Values estimated by a neural network for real and hypothetical materials.

[ML-r2SCAN meta-GGA] Be in Ni at 450 K: grain boundary segregation free energy = -0.39 eV
[ML-r2SCAN meta-GGA] Li in Ru at 450 K: grain boundary segregation free energy = -0.52 eV
[ML-r2SCAN meta-GGA] K dissolved in Au at 750 K: grain boundary segregation free energy = -0.93 eV
[ML-r2SCAN meta-GGA] Co dissolved in Ru at 600 K: grain boundary segregation free energy = -0.33 eV